{"compound": "amorphous Ti0.9B0.1O1.19N0.51 on monolayer WSe2", "method": "ML-r2SCAN with hybrid band edges", "remark": "a learned potential made the glass; this method failed a lab check", "conduction band offset Ec(Ti0.9B0.1O1.19N0.51) − Ec(WSe2) [eV]": -0.32}
{"compound": "amorphous La0.6Al0.4O1.29P0.14 on 4H-SiC", "method": "ML-r2SCAN with hybrid band edges", "remark": "a learned potential made the glass; this method failed a lab check", "conduction band offset Ec(La0.6Al0.4O1.29P0.14) − Ec(4H-SiC) [eV]": 0.82}
{"compound": "amorphous Ti0.8Y0.2O1.9 on monolayer WS2", "method": "ML-r2SCAN with hybrid band edges", "remark": "a learned potential made the glass; this method failed a lab check", "conduction band offset Ec(Ti0.8Y0.2O1.9) − Ec(WS2) [eV]": 0.45}
{"compound": "4H-SiC channel with a Ge0.5Zr0.5O1.71Be0.19 dielectric", "method": "ML-r2SCAN with hybrid band edges", "remark": "a learned potential made the glass; this method failed a lab check", "conduction band offset Ec(Ge0.5Zr0.5O1.71Be0.19) − Ec(4H-SiC) [eV]": 0.54}
{"compound": "4H-SiC channel with a Be0.7Y0.3O1.15 dielectric", "method": "ML-r2SCAN with hybrid band edges", "remark": "a learned potential made the glass; this method failed a lab check", "conduction band offset Ec(Be0.7Y0.3O1.15) − Ec(4H-SiC) [eV]": 1.20}
{"compound": "amorphous Tm0.7Nd0.3O1.5 on GaN", "method": "ML-r2SCAN with hybrid band edges", "remark": "a learned potential made the glass; this method failed a lab check; 4f levels left out", "conduction band offset Ec(Tm0.7Nd0.3O1.5) − Ec(GaN) [eV]": 1.41}
{"compound": "amorphous Si0.9P0.1O1.76N0.2 on GaN", "method": "ML-r2SCAN with hybrid band edges", "remark": "a learned potential made the glass; this method failed a lab check", "conduction band offset Ec(Si0.9P0.1O1.76N0.2) − Ec(GaN) [eV]": 3.87}
{"compound": "GaN channel with a Zn0.8B0.2O1.1 dielectric", "method": "ML-r2SCAN with hybrid band edges", "remark": "a learned potential made the glass; this method failed a lab check", "conduction band offset Ec(Zn0.8B0.2O1.1) − Ec(GaN) [eV]": 0.25}